compound	method	remark	ΔE_f [eV/atom]
amorphous Sb44Sn56	ML-r²SCAN+rVV10	a learned potential made the glass	0.11
a-Si-La-Al-O-N (cation ratio Si:La:Al = 83:12:5, N/(N+O) = 0.72)	ML-r²SCAN+rVV10	a learned potential made the glass	-1.68
a-Zn0.72B0.19Ba0.09Ox	ML-r²SCAN+rVV10	a learned potential made the glass	-1.93
amorphous Mg21Se79	ML-r²SCAN+rVV10	a learned potential made the glass	-0.36
Fe–Ni–Ta–B metallic glass (56 at.% Fe, 18 at.% Ni, 10 at.% Ta and 16 at.% B)	ML-r2SCAN	a learned potential made the glass	0.01
a-Ba0.49Al0.28Ti0.23Ox	ML-r²SCAN+rVV10	a learned potential made the glass	-3.27
a-GeZnOx (Ge:Zn = 84:16)	ML-r²SCAN+rVV10	a learned potential made the glass	-1.69
a-Sb–S (49 at.% Sb and 51 at.% S)	ML-r²SCAN+rVV10	a learned potential made the glass	-0.15
a-Zn–Ge–Se–S (10 at.% Zn, 15 at.% Ge, 28 at.% Se and 47 at.% S)	ML-r²SCAN+rVV10	a learned potential made the glass	-0.21
a-Si-B-Al-O-N (cation ratio Si:B:Al = 63:30:7, N/(N+O) = 0.7)	ML-r²SCAN+rVV10	a learned potential made the glass	-1.50
amorphous B52Si33P8Al7 oxide	ML-r²SCAN+rVV10	a learned potential made the glass	-2.70
Fe–Ga–B metallic glass (81 at.% Fe, 7 at.% Ga and 12 at.% B)	ML-r2SCAN	a learned potential made the glass	0.05